Q: What does ML-r²SCAN and r²SCAN+rVV10 give for FeLu2CaSi2S9 in #143?
A: The ε_s is 13.

Q: What does ML-r²SCAN and r²SCAN+rVV10 give for NaCl·2H2O in P21/c?
A: The ε_s is 4.5.

Task: estimate the ML-r²SCAN+U, with HSE06's ε∞ result for VMg3O4 in #139.
Answer: ε_s 9

Task: estimate the ML-r²SCAN and r²SCAN+rVV10 result for KSm2Ge2Pt2Br21 in C2/m.
Answer: ε_s 7